Approximate values: calculated results with some random noise added.

The predicted binding energy (positive if they attract) (Fermi level at the conduction band's bottom) for C on B's site next to a vacancy of B in h-BN (P63/mmc) (remark: v_B(-3) may not be converged; v_B can rearrange into a lower defect), using approximate HSE, is 1.41 eV.
The approximate r²SCAN data give the binding energy (positive if they attract) (O_i(0) + O_i(0) → O_i–O_i(0)) for interstitial O next to interstitial O in diamond cubic Si (Fd-3m) as 0.22 eV.
The predicted binding energy (positive if they attract) (F_O(+1) + Si_Sc(+1) → F_O–Si_Sc(+2)) for a F substitutional on O next to a Si substitutional on Sc (FO–SiSc) in cubic scandia (Ia-3), using approximate PBE0, is 0.54 eV.
System: F on O's site next to La on Hf's site in monoclinic HfO2 (P21/c); functional: approximate PBE0; binding energy (positive if they attract) (F_O(+1) + La_Hf(0) → F_O–La_Hf(+1)): 0.65 eV.
The short answer is that the approximate r²SCAN binding energy (positive if they attract) (O_F(-1) + H_i(+1) → O_F–H_i(0)) for an O substitutional on F next to the H interstitial (O(F)–H(i)) in CaF2 (calcium fluoride) (Fm-3m) is 2.98 eV.
Checked the approximate PBE0 binding energy (positive if they attract) (P_Si(+1) + Si_Hf(-2) → P_Si–Si_Hf(-1)) for a P substitutional on Si next to a Si-on-Hf antisite defect (PSi–SiHf) in zircon-type hafnium silicate and got 1.06 eV.
Note on a B substitutional on Ga next to a Li substitutional on Ga (BGa–LiGa) in GaN (gallium nitride) (remark: the host may rearrange around B_Ga–Li_Ga(+2)): binding energy (positive if they attract) (B_Ga(+1) + Li_Ga(+1) → B_Ga–Li_Ga(+2)) with approximate HSE is about 0.75 eV.
The approximate r²SCAN result for the binding energy (positive if they attract) (Cl_O(+1) + v_Zr(-4) → Cl_O–v_Zr(-3)) of a Cl substitutional on O next to the Zr vacancy (ClO–VZr) in monoclinic zirconium dioxide (P21/c) (remark: Cl_O–v_Zr can rearrange into a lower defect; v_Zr can rearrange into a lower defect) is 3.29 eV.
For reference, the approximate r²SCAN binding energy (positive if they attract) (Ge_Ga(+1) + v_N(0) → Ge_Ga–v_N(+1)) for a Ge substitutional on Ga next to the N vacancy (GeGa–VN) in GaN (gallium nitride) is about 0.33 eV.
Note on P on Si's site next to a vacancy of Si in HfSiO4 (I41/amd) (remark: P_Si–v_Si(+1) can rearrange into a lower defect; P_Si–v_Si can rearrange into a lower defect; v_Si(+2) can rearrange into a lower defect; the host may rearrange around v_Si(+2); v_Si can rearrange into a lower defect): binding energy (positive if they attract) (Fermi level at the valence band's top) with approximate HSE is -0.61 eV.
Within approximate HSE, the binding energy (positive if they attract) (Fermi level at mid-gap) for a F substitutional on O next to a Mg substitutional on Al (FO–MgAl) in theta-aluminum oxide (C2/m) comes to 1.0 eV.
For substitutional Te next to the Cl interstitial (Te(Si)–Cl(i)) in Si (silicon), the approximate HSE binding energy (positive if they attract) (Fermi level at the conduction band's bottom) is 1.36 eV.
The approximate HSE data give the binding energy (positive if they attract) (Al_Ga(0) + Ge_Ga(+1) → Al_Ga–Ge_Ga(+1)) for an Al substitutional on Ga next to a Ge substitutional on Ga (AlGa–GeGa) in GaN (gallium nitride) as 0.2 eV.
With exchange and correlation described by approximate HSE, the binding energy (positive if they attract) (Fermi level at mid-gap) for the O vacancy next to the H interstitial (V(O)–H(i)) in hexagonal lanthana (P-3m1) (remark: the atom fills the vacancy) is about 0.3 eV.
Checked the approximate PBE0 binding energy (positive if they attract) (N_i(+1) + N_i(+1) → N_i–N_i(+2)) for interstitial N next to interstitial N in monoclinic HfO2 (P21/c) (remark: N_i can rearrange into a lower defect) and got 1.9 eV.
Based on approximate PBE0, the binding energy (positive if they attract) (B_Si(-1) + C_Si(0) → B_Si–C_Si(-1)) for B on Si's site next to C on Si's site in alpha-quartz SiO2 (P3221) is estimated at about -0.15 eV.
The binding energy (positive if they attract) (Fermi level at the valence band's top) that approximate HSE assigns to a B substitutional on Be next to a Li substitutional on Be (BBe–LiBe) in wurtzite beryllium oxide is about 0.21 eV.
In this work, the binding energy (positive if they attract) (Al_La(0) + N_O(+2) → Al_La–N_O(+2)) for Al on La's site next to N on O's site in hexagonal La2O3 (P-3m1) (remark: the host may rearrange around N_O(+2)) at the approximate r²SCAN level is about 1.12 eV.
